These calculated values have been blurred a little, so none is exact

monoclinic HfO2 [P21/c], nearest-neighbor pair of a Zr_Hf substitution and Lu replacing a Hf atom
functional: approximate HSE06
binding energy for Lu_Hf(+1) + Zr_Hf(0) → Lu_Hf–Zr_Hf(+1): 0.48 eV

4H-SiC, As substituting for Si next to Cl replacing a C atom
functional: approximate HSE06
fixed-charge binding energy (q = -1): 1.38 eV

InGaZnO4 [P2/m], Mg at a Zn site next to W at an In site, an ordered alloy
functional: approximate HSE06
binding energy (positive if they attract) (Mg_Zn(0) + W_In(+2) → Mg_Zn–W_In(+2)): 0.38 eV

wurtzite GaN [P63mc], Zn in place of one Ga atom paired with a Be_i interstitial
functional: approximate HSE06
complex binding energy, Zn_Ga(-1) + Be_i(+2) → Zn_Ga–Be_i(+1): 1.34 eV